Rough figures, taken from calculations and perturbed at random.

Evaluating the E$_{bind}$ of the vacancy-impurity complex (attractive if > 0) for Pd migration by the vacancy mechanism in Ag (Fm-3m, fcc, on Ag's site, paired with a vacancy of Ag) with approximate r²SCAN gives about -0.04 eV.
For rhombohedral CuAlO$_2$ (01$\bar{1}$2)/tetragonal Ba$_2$ZnN$_2$ (001), the conduction band step from the substrate to the film expected from approximate r2SCAN+rVV10 with HSE06 band edges is 1.47 eV.
With approximate HSE, the binding energy of the complex (Fermi level at the conduction band minimum, isolated defects minus complex) for the (H$_\text{i}$ + V$_\text{S}$) complex in 2H-molybdenum disulphide (P6$_3$/mmc) is about 1.7 eV.
Using approximate r2SCAN (VASP, unrelaxed, spin orbit: False), we find that the change in n-type Schottky barrier height for the antimony dopant replacing silicon at site 2 of atomic plane 2 (coordinated by 4 Si) at the interface between silicon and amorphous Ti$_{0.33}$Si$_{0.67}$, sample 4 is about -0.51 eV.
